Machine-learning estimates, not calculations

## corundum Al$_{2}$O$_{3}$, Nb hopping between interstitial positions, charge state +5
ML-predicted r²SCAN results
migration barrier: 4.76 eV